Machine-learned estimates follow: all values approximate what the named method would give, and none is a calculation or measurement. Some random noise has been added.

For one Na atom in an interstitial position placed at the Ca5Ge3 (relaxed from COD 1525750)-on-Si(001) interface (remark: an idealized interface), the energy of segregation (dopant at the optimal interface site minus dopant in the semiconductor) expected from estimated r2SCAN is about -1.1 eV.
Based on estimated r2SCAN, the work of separation (relaxed separated slabs minus the joined interface, per unit area, with the impurity on its preferred side) for the Pt(111)/PtCoO2(01-12) (delafossite structure) junction incorporating 2.9 F atoms per square nanometre (remark: not checked against measurements) is estimated at about 1.2 J/m2.
Within estimated HSE06, the binding energy (separated minus paired, all defects neutral) for bulk 2H-MoS2 containing the Re_Mo substitutional defect and a single Zr interstitial as nearest neighbours comes to 1.0 eV.
Estimated r2SCAN predicts the work of separation (relaxed separated slabs minus the joined interface, per unit area, with the impurity on its preferred side) for In(101) bonded to aluminium diboride-type ScB2(10-11) with Si at 1/4 monolayer coverage in between (remark: not checked against measurements) to be 1.0 J/m2.
The table lists the estimated r2SCAN interface segregation energy (lowest-energy interface site minus semiconductor bulk site) for the Zr_i defect at the interface of Ge(111) with an overlayer of PtSi (remark: an idealized interface) as -2.6 eV.
The segregation energy (negative when the best interface site is more stable than a site inside the semiconductor) obtained with estimated r2SCAN for Ge occupying one Si site at the plane of contact between HfW2 (relaxed from COD 1538989) and Si(110) (remark: an idealized interface) is -0.2 eV.
Evaluating the binding energy (cost of moving the two defects far apart, all species neutral) for the nearest-neighbour configuration of the Hf interstitial and Cd on the Ge sublattice in Ge (Fd-3m) with estimated HSE06 gives 1.56 eV.
In the case of the Ni_i defect attached to the BV cluster in germanium, the attachment energy (one extra neutral interstitial joining a neutral cluster, positive if bound) from estimated HSE06 is 3.4 eV.
The estimated r2SCAN+rVV10 relaxed work of separation (impurity left on the energetically preferred surface) for Cu(111)/aluminium diboride-type MgB2(10-11) with an amount of B equivalent to 0.42 ML between film and substrate (remark: this method has passed no lab check, and failed one on pairs that react) is 2.7 J/m2.
The estimated r2SCAN+rVV10 impurity-modified work of separation for the Ta(110)-on-N-ended ε-Fe2N-type Ta2N(-12-11) interface carrying Cr at 3.9 atoms per nm² (remark: this method has passed no lab check, and failed one on pairs that react) is about 4.32 J/m2.
For the work of adhesion (energy per area to part the interface into relaxed surfaces, leaving the impurity where the energy is lower) of the Be(0001)/rhombohedral MoB2-type MoB2(10-14) boundary decorated with 12.8 atoms of Si per square nanometre (remark: this method has passed no lab check, and failed one on pairs that react), estimated r2SCAN+rVV10 yields 1.54 J/m².
